Surrogate-model predictions

hexagonal Sc5Si3(0001) with a face-centered cubic gold(110) overlayer by ML-predicted r²SCAN+rVV10 -> work of separation 3.99 J/m2
hexagonal ruthenium(10-11) with a rhombohedral PdCoO2(01-12) overlayer by ML-predicted r²SCAN+rVV10 -> work of separation 3.32 J/m2
half-Heusler ZrCoBi(100) with a tetragonal tungsten trioxide (001) overlayer by ML-predicted r²SCAN+rVV10 -> work of separation 1.48 J/m2
Zr(0001) on B-ended VB2(0001) (aluminium diboride structure) by ML-predicted r²SCAN+rVV10 (remark: this method has passed no lab check, and failed one on pairs that react) -> work of separation 5.92 J/m2
Pm-3m MgAu(100) on C2/m Sc2Si2O7(110) by ML-predicted r²SCAN+rVV10 (remark: this method failed a lab check: work of separation) -> work of separation 1.22 J/m2
cubic lead telluride (100) with a cubic lanthanum monoselenide (100) overlayer by ML-predicted r²SCAN+rVV10 (remark: this method failed a lab check: work of separation) -> work of separation 0.91 J/m2
Pm-3m NiAl(110) on I4/mmm Sr4P2O(101) by ML-predicted r²SCAN+rVV10 (remark: this method failed a lab check: work of separation) -> work of separation 1.23 J/m2
P213 RuGe(100) on P-4m2 CdZnTe2(100) [zincblende (110)] by ML-predicted r²SCAN+rVV10 -> work of separation 0.97 J/m2
face-centered cubic lead(100) with a hexagonal chromium aluminum carbide (0001) overlayer by ML-predicted r²SCAN+rVV10 -> work of separation 2.66 J/m2
monoclinic indium germanate (110) with a cubic nickel monoaluminide (110) overlayer by ML-predicted r²SCAN+rVV10 (remark: this method failed a lab check: work of separation) -> work of separation 1.75 J/m2
monoclinic SrGa4O7(100) with a tetragonal molybdenum dioxide (100) overlayer by ML-predicted r²SCAN+rVV10 (remark: this method failed a lab check: work of separation) -> work of separation 1.62 J/m2
trigonal CaMg2Bi2(0001) with a MgCu2-type YPt2(111) overlayer by ML-predicted r²SCAN+rVV10 (remark: this method failed a lab check: work of separation) -> work of separation 1.7 J/m2
rhombohedral magnesium titanate (0001) with a tetragonal trinickel phosphide (101) overlayer by ML-predicted r²SCAN+rVV10 (remark: this method failed a lab check: work of separation) -> work of separation 1.14 J/m2
stannite-type silver zinc tin sulfide (001) with a monoclinic zirconium tritelluride (001) overlayer by ML-predicted r²SCAN+rVV10 (remark: this method failed a lab check: work of separation) -> work of separation 0.46 J/m2
cadmium(0001) bonded to niobium monoboride (010) (CrB structure) by ML-predicted r²SCAN+rVV10 (remark: this method has passed no lab check, and failed one on pairs that react) -> work of separation 2.62 J/m2
I41md TaAs(001) on P21/c Pt5Se4(001) by ML-predicted r²SCAN+rVV10 -> work of separation 3.08 J/m2
rhombohedral KLaTe2(01-12) with a cubic germanium(100) overlayer by ML-predicted r²SCAN+rVV10 -> work of separation 0.94 J/m2
tetragonal InGaSb2(100) [zincblende (110)] with an orthorhombic chromium monoboride (010) overlayer by ML-predicted r²SCAN+rVV10 (remark: this method failed a lab check: work of separation) -> work of separation 2.47 J/m2
tetragonal terbium oxytelluride (103) with a cubic germanium(110) overlayer by ML-predicted r²SCAN+rVV10 -> work of separation 0.95 J/m2
α-Ga(001) with a hexagonal strontium(0001) overlayer by ML-predicted r²SCAN+rVV10 -> work of separation 2.12 J/m2
body-centered cubic niobium(100) with an anti-ThCr2Si2-type Gd2BiO2(101) overlayer by ML-predicted r²SCAN+rVV10 -> work of separation 2.69 J/m2
magnesium(0001) bonded to vanadium pentoxide (001) (shcherbinaite structure) by ML-predicted r²SCAN+rVV10 (remark: this method failed a lab check: a work of adhesion's change between two substrates) -> work of separation 2.73 J/m2
tetragonal CuBSe2(110) with a tetragonal Y2BiO2(101) overlayer by ML-predicted r²SCAN+rVV10 (remark: this method failed a lab check: work of separation) -> work of separation 0.74 J/m2
orthorhombic RbO(001) with a cubic yttrium phosphide (100) overlayer by ML-predicted r²SCAN+rVV10 (remark: this method failed a lab check: work of separation) -> work of separation 0.25 J/m2
Fd-3m ZnGa2O4(110) on Fd-3m Mg2GeO4(110) by ML-predicted r²SCAN+rVV10 -> work of separation 4.35 J/m2
I41/amd TiO2(101) on P42/mmc PtS(112) by ML-predicted r²SCAN+rVV10 -> work of separation 0.87 J/m2
tetragonal tetrapalladium sulfide (100) with an orthorhombic titanium monosilicide (001) overlayer by ML-predicted r²SCAN+rVV10 -> work of separation 3.97 J/m2
tetragonal tungsten disilicide (001) with a hexagonal titanium(10-11) overlayer by ML-predicted r²SCAN+rVV10 -> work of separation 4.57 J/m2
cubic yttrium nitride (100) with an orthorhombic ruthenium diantimonide (101) overlayer by ML-predicted r²SCAN+rVV10 -> work of separation 1.37 J/m2
cubic thorium mononitride (100) with a monoclinic Pt6Si5(001) overlayer by ML-predicted r²SCAN+rVV10 -> work of separation 2.99 J/m2
R-3c AlF3(10-14) on Fd-3m MgAl2O4(110) by ML-predicted r²SCAN+rVV10 -> work of separation 1.48 J/m2
orthorhombic Pb2OClF(010) with a cubic Pd13Te3(100) overlayer by ML-predicted r²SCAN+rVV10 (remark: this method failed a lab check: work of separation) -> work of separation 0.77 J/m2